Values estimated by a neural network

compound	symmetry	case	functional	remark	result
Al1 Au1 Si2	Pm	-	ML-r2SCAN	-	Drude plasma frequency 3.55 eV
Fe(110)/B(10$\bar{1}$1) contact	-	-	ML-r2SCAN+rVV10 with HSE06 band edges	this method failed a lab check	E$_{c}$ − E$_{F}$ at the interface 1.41 eV
a-SiO$_{2}$/a-HfO$_{2}$ interface with Nb–Ti oxide interlayer (cation ratio 75:25)	-	-	ML-r2SCAN	a learned potential made the glass; this method failed a lab check; the HfO2 is largely crystalline	threshold voltage shift -0.199 V
As1 Cl2 Li5 S4	Amm2	-	ML-r2SCAN	-	effective hole mass 1.62 m0
PbHfO3	Pnma	Pb migration by the vacancy mechanism, charge: 3, path: the easiest	ML-r2SCAN+U on a learned potential's paths	-	migration energy 3.17 eV
Ti$_{81}$Zr$_{19}$ metallic glass (at.%)	-	-	ML-r2SCAN	a learned potential made the glass; the modulus is about 15% above a fully relaxed glass's	modulus of elasticity 79 GPa
a-Ge$_{39}$Si$_{13}$Sb$_{48}$ (at.%)	-	-	ML-r2SCAN+D3	a learned potential made the glass	energy of formation 0.00 eV/atom
interface between RhRu and Al$_{2}$O$_{3}$	-	-	ML-r2SCAN	a learned potential made the glass; this method failed a lab check	EWF 4.61 eV